At the ML-r2SCAN level, Y$_6$CrGe [Amm2] shows an elastic constant (C44) of 30.0 GPa.
According to ML-r2SCAN, CaLa$_2$Ru$_6$P$_6$ [P-42$_1$m] has an elastic constant (C44) of 47.6 GPa.
At the ML-r2SCAN level, V$_2$W$_5$Mo [Pbam] shows an elastic constant (C44) of 119.6 GPa.
According to ML-r²SCAN+U, SrHf$_3$O$_8$ [C2/m] has an elastic constant (C44) of 46.4 GPa.